Estimates for ideal, clean interfaces

film of ZrB12 (111) on Mg4Nb2O9 (0001) by ML-predicted r2SCAN+rVV10 (remark: this method failed a lab check: work of separation) -> work of separation 1.14 J/m²
Pm-3m LaPd3(100) on Ccce AuSn4(010) by ML-predicted r2SCAN+rVV10 -> work of separation 2.69 J/m²
film of cubic NbN (100) on SrSn (010) by ML-predicted r2SCAN+rVV10 -> work of separation 0.89 J/m²
film of InSb (100) on NaI (100) by ML-predicted r2SCAN+rVV10 -> work of separation 0.39 J/m²
Pm-3m HoRh(110) on I-42d CuGaS2(101) by ML-predicted r2SCAN+rVV10 (remark: this method failed a lab check: work of separation) -> work of separation 2.24 J/m²
Fm-3m KF(100) on Pca21 HfO2(110) by ML-predicted r2SCAN+rVV10 -> work of separation 1.24 J/m²
film of Hf2Te (001) on Nb3Au (100) by ML-predicted r2SCAN+rVV10 -> work of separation 2.19 J/m²
I41/amd Mo2N(101) on Pnma Ca2SiO4(010) by ML-predicted r2SCAN+rVV10 (remark: this method failed a lab check: work of separation) -> work of separation 1.8 J/m²
film of TaN (10-11) (P-6m2) on Sc5Si3 (10-10) by ML-predicted r2SCAN+rVV10 -> work of separation 3.7 J/m²
film of BaNbO3 (100) on PaAs2 (001) by ML-predicted r2SCAN+rVV10 -> work of separation 1.81 J/m²
film of ZrTe (10-10) on PtSn2 (111) by ML-predicted r2SCAN+rVV10 -> work of separation 0.6 J/m²
film of Ni3Sn4 (001) on PbClF (001) by ML-predicted r2SCAN+rVV10 (remark: this method failed a lab check: work of separation) -> work of separation 0.45 J/m²
Pm-3m CoAl(110) on P3221 SiO2(01-11) by ML-predicted r2SCAN+rVV10 (remark: this method failed a lab check: work of separation) -> work of separation 1.96 J/m²
film of MgAs4 (101) on Ag2ZnSnS4 (001) by ML-predicted r2SCAN+rVV10 -> work of separation 0.79 J/m²
film of MnPS3 (001) on Al4C3 (0001) by ML-predicted r2SCAN+rVV10 -> work of separation 0.49 J/m²
Ibam V6Si5(010) on I4/mmm VNi3(001) by ML-predicted r2SCAN+rVV10 -> work of separation 5.06 J/m²
film of cubic BN (110) on rhombohedral LaAlO3 (11-20) by ML-predicted r2SCAN+rVV10 -> work of separation 2.05 J/m²
film of MoSe2 (0001) on Al4C3 (0001) by ML-predicted r2SCAN+rVV10 -> work of separation 0.59 J/m²
Al (111) on Mo-terminated cubic perovskite-structured SrMoO3 (001) by ML-predicted r2SCAN+rVV10 (remark: this method has passed no lab check, and failed one on pairs that react) -> work of separation 1.85 J/m²
P6222 TaGe2(10-11) on Pbcn Mo2C(010) by ML-predicted r2SCAN+rVV10 -> work of separation 3.7 J/m²
film of Sc5Si3 (10-10) on KNbO3 (010) by ML-predicted r2SCAN+rVV10 (remark: this method failed a lab check: work of separation) -> work of separation 2.34 J/m²
film of Ca3GeO (110) on Ca2SnO4 (010) by ML-predicted r2SCAN+rVV10 -> work of separation 1.96 J/m²
film of Ni3N (11-21) on PaAs (100) by ML-predicted r2SCAN+rVV10 -> work of separation 2.99 J/m²
film of Ba2ZrS4 (001) on RbF (100) by ML-predicted r2SCAN+rVV10 -> work of separation 0.35 J/m²
film of HgF2 (111) on Sr4P2O (110) by ML-predicted r2SCAN+rVV10 -> work of separation 2.33 J/m²
I4/mcm Ta2B(101) on Ibam Ti6Ge5(011) by ML-predicted r2SCAN+rVV10 -> work of separation 4.34 J/m²
NiAl (110) on C (110) (diamond type) by ML-predicted r2SCAN+rVV10 (remark: this method failed its lab check) -> work of separation 3.75 J/m²
P63/mmc Zr(0001) on I41/amd Sn(110) by ML-predicted r2SCAN+rVV10 -> work of separation 2.82 J/m²
film of MgGeN2 (010) on CaWO4 (001) by ML-predicted r2SCAN+rVV10 -> work of separation 1.87 J/m²
film of VRh3 (110) on TiTc (111) by ML-predicted r2SCAN+rVV10 -> work of separation 5.59 J/m²
film of NbIr (101) on Cu2HgGeS4 (103) by ML-predicted r2SCAN+rVV10 (remark: this method failed a lab check: work of separation) -> work of separation 2.76 J/m²
film of In (110) on Ni2B (211) by ML-predicted r2SCAN+rVV10 -> work of separation 2.53 J/m²